1. Al₁₆Ba₈Mg₄Ti₉Zn₃ (#115): ML-DFT-r2SCAN bare plasma frequency ω_pl 1.65 eV
2. B₆Ho₂Re (#55), (0 2 1) facet: ML-DFT-r2SCAN surface energy 2.55 J/m^2
3. As₃CsMg₄ (#123), (1 0 1) facet, from the bulk band edges: ML-r2SCAN+rVV10 VBM depth below vacuum 3.47 eV
4. BeS₂Zn (#146): ML-r2SCAN+rVV10 estimated band gap 3.67 eV
5. CdCs₂GeS₄ (#70), (0 1 1) facet: ML-r2SCAN+rVV10 surface energy 0.23 J/m^2
6. anti-K2NiF4-type Ca₄P₂O (101)/orthorhombic SrSnO₃ (010) heterointerface: ML-r2SCAN+rVV10 with HSE06 band edges valence band offset (film relative to the substrate) 2.91 eV
7. Sr₂Y (#227): ML-DFT-r2SCAN intrinsic resistivity at 300 K 51 μΩ-cm
8. B₂O₄Sr (#2): ML-r2SCAN and r2SCAN+rVV10 ε_s 7.4
9. CaLi₄N₆P₂Ra₂ (#2), (1 1 2̄) facet: ML-DFT-r2SCAN surface energy 0.62 J/m^2
10. tetragonal HfSiS (001)/orthorhombic perovskite YScO₃ (100): ML-r2SCAN+rVV10 (remark: this method failed a lab check) interfacial work of separation 0.72 J/m^2
11. Ba8V7BP3O31 (P21): ML-r2SCAN+U effective mass of holes 36 mₑ
12. Ga₃MoO₁₁Sb₃ (#10), (0 0 1) facet: ML-DFT-r2SCAN surface energy 0.29 J/m^2
13. orthorhombic GeS (100)/face-centered cubic Au (111), fit 2: ML-r2SCAN+rVV10 (remark: this method failed a lab check) interfacial work of separation 0.86 J/m^2
14. BaV2(P2O7)2 (P-1), (3-12) surface, from the bulk band edges: ML-DFT-HSE06 VBM depth below vacuum 7.24 eV
15. Ca₃F₂₆Fe₆Li₂ (#2): ML-r2SCAN+U electron effective mass 48 mₑ
16. ZnO/AlGaN (Al content 93.75%) heterojunction on GaN(0001): ML-HSE06 + spin-orbit coupling (remark: this method failed a lab check) valence band offset (first layer relative to the second layer) 0.59 eV